Task: estimate the ML-r2SCAN+rVV10 with HSE06 band edges result for R-3m Ba3Nb2O8(01-12) on F-43m SiC(110).
Answer: valence band lineup (film measured from the substrate) -2.45 eV

Task: estimate the ML-r2SCAN+rVV10 with HSE06 band edges result for Pnma SrV2O6(001) on F-43m InP(110).
Answer: valence band lineup (film measured from the substrate) -2.94 eV

Q: What does ML-r2SCAN+rVV10 with HSE06 band edges give for a film of P(010) [Cmce] on RuAs2(010) [Pnnm]?
A: The valence band lineup (film measured from the substrate) is 1.02 eV.

Task: estimate the ML-r2SCAN+rVV10 with HSE06 band edges result for Fm-3m Xe(111) on Pnma GeS(001).
Answer: valence band lineup (film measured from the substrate) -2.97 eV

Task: estimate the ML-r2SCAN+rVV10 with HSE06 band edges result for P63/m Si3N4(11-20) on I-42d AgGaS2(103).
Answer: valence band lineup (film measured from the substrate) -1.26 eV

Q: What does ML-r2SCAN+rVV10 with HSE06 band edges give for a film of MoTe2(0001) [P63/mmc] on FeTe2(0001) [P63/mmc], lattice match 2?
A: The valence band lineup (film measured from the substrate) is -0.08 eV.

Q: What does ML-r2SCAN+rVV10 with HSE06 band edges give for P21/m Bi2In4S9(001) on P63/mmc Na3As(10-11), fit 3?
A: The valence band lineup (film measured from the substrate) is -1.40 eV.

Q: What does ML-r2SCAN+rVV10 with HSE06 band edges give for a film of KLaO2(0001) [R-3m] on K3AuO(110) [Pm-3m]?
A: The valence band lineup (film measured from the substrate) is -1.25 eV.

Task: estimate the ML-r2SCAN+rVV10 with HSE06 band edges result for a film of ScAlN2(100) [Pmc21] [wurtzite (11-20)] on BeO(10-10) [P63mc].
Answer: valence band lineup (film measured from the substrate) 2.87 eV

Task: estimate the ML-r2SCAN+rVV10 with HSE06 band edges result for a film of MoS2(0001) [P63/mmc] on CdGeAs2(100) [I-42d].
Answer: valence band lineup (film measured from the substrate) -0.75 eV

Q: What does ML-r2SCAN+rVV10 with HSE06 band edges give for a film of KNiF3(100) [Pm-3m] on BaNb2O6(001) [C2221], lattice match 2?
A: The valence band lineup (film measured from the substrate) is -0.61 eV.

Task: estimate the ML-r2SCAN+rVV10 with HSE06 band edges result for a film of AgCd2GaS4(110) [Pmn21] on Zn2SnO4(101) [Imma] [spinel (111)].
Answer: valence band lineup (film measured from the substrate) 0.86 eV